A fitted model's guesses (not calculations)

Formula	Space group	Case	Method	Remark	Result
Zn14Ge6RuRh6	I41/amd	-	ML-r2SCAN	-	unscreened plasma frequency 2.95 eV
Hf5Sn3 on AlN(10-10)	-	-	ML-r2SCAN	-	specific interface energy γi 1.83 J m⁻²
MgGeAsP	Cc	-	ML-r²SCAN+rVV10	without LO-TO splitting	ω_max(Γ) 376 cm-1
YAlBr6	R-3m	-	ML-r2SCAN	-	bulk modulus 8.7 GPa
LaZn on amorphous Al2O3	-	-	ML-r2SCAN	a learned potential made the glass	ideal work of separation with unrelaxed surfaces 2.79 J m⁻²
gallium monophosphide	P63mc	(11-20) surface plane	ML-LDA	-	surface energy γ 0.94 J m⁻²
LaBeAlO4	Pnma	-	ML-PBEsol	-	E_form -3.10 eV per atom
amorphous 45GeO2–35TeO2–20TiO2 (mol%)	-	-	ML-r²SCAN+rVV10	a learned potential made the glass	tensile modulus 57 GPa
MgHgCu2S4	P1	-	ML-r²SCANh	-	optical dielectric constant 7.71
film of PtSi (011) [Pnma] on Ta2N (0001) [P-31m]	-	-	ML-r²SCAN+rVV10	this method failed a lab check	work of interfacial separation 4.12 J m⁻²
junction between β-Al0.25Ga1.75O3 and β-Al0.25In0.5Ga1.25O3 on a (−201) β-Al0.25Ga1.75O3 substrate	-	-	an ML model of a dielectric-dependent hybrid+SOC	this method failed a lab check	electron barrier from the first layer into the second layer -0.27 eV
amorphous 78.3SiO2–8.7K2O–13SnO2 (mol%)	-	-	ML-r²SCAN+rVV10	a learned potential made the glass	gravimetric density 2.68 g/cc
NaAlSe2	I-42d	(110) surface	ML-r2SCAN	-	surface energy γ 0.43 J m⁻²
film of SiS2 (110) [Ibam] on Ge (100) [Fd-3m], lattice match 2	-	-	ML-r²SCAN+rVV10	this method failed a lab check	work of interfacial separation 0.22 J m⁻²
Sc2Si	Pmma	-	ML-r2SCAN	-	shear modulus 54 GPa
C6H12PbMnO12	C2/c	(10-1) surface plane	ML-r²SCAN+U+rVV10	-	surface energy γ 0.29 J m⁻²
ScTi on a-SiO2	-	-	ML-r2SCAN	a learned potential made the glass	ideal work of separation with unrelaxed surfaces 3.65 J m⁻²
junction between NaTaO3 and Ca0.5Pb0.5SnO3 on a (001) K0.5Ag0.5NbO3 substrate	-	-	an ML model of a dielectric-dependent hybrid+SOC	this method failed a lab check	electron barrier from the first layer into the second layer 0.18 eV
Li5Ac3Y2F20	I41/a	-	ML-r2SCAN	-	E_form -3.90 eV per atom
BL Al2GeSe2	-	-	ML-r²SCAN+rVV10	this method failed a lab check	interlayer separation energy 0.245 J m⁻²
As3ON3	I-4	(001) surface plane	ML-RPBE	-	energy of oxygen adsorption with the revised Perdew–Burke–Ernzerhof (RPBE) functional 1.72 eV
ThNbN3	Imm2	Nb on the N site (NbN)	ML-HSE06	further charges may be stable	donor level (+1/0) above Ev 1.83 eV
interface between Mg (0001) and YB2 (10−11)	-	-	ML-r²SCAN+rVV10	this method failed a lab check	work of separation (WoS) 1.70 J m⁻²
amorphous Ga14Si16Sb7S56Se7	-	-	ML-r²SCAN+D3	a learned potential made the glass	formation energy E_f -0.55 eV per atom